ML-r2SCAN+rVV10 predicts that MgTeSe in Pmn21 (temperature: 300 K) has a percentage of lattice thermal conductivity from wave-like tunnelling of 2.0. ML-r²SCAN predicts that Lu3NiSn3 in C2/m has a total magnetic moment per atom of 0.001 μB per atom. ML-r²SCAN predicts that CaPd3Ge2 in P6/mmm has a reflectivity for light of wavelength 650 nm of 57.0 %. ML-GGA-PBEsol predicts that Ti5Fe4 in P-31m has a modulus of elasticity in tension of 186 GPa. ML-r²SCAN gives In8PbSb in P-6m2 an absorption cross section per unit volume of a small sphere in water from 400 to 700 nm of 5.12 μm²/μm³. ML-r²SCAN gives a neutral vacancy on the Al sublattice (V_Al) in Al12Y35N25 in C2/m a change in net magnetic moment per vacancy of 0.006 μ_B. ML-r²SCAN predicts that Si2MoSn in P21/m has an ε″ (interband, 1 eV) of 19.0. ML-r2SCAN+U predicts that PuIF2 in Cmcm has a crystallographic density D_x of 7.40 g/cm3.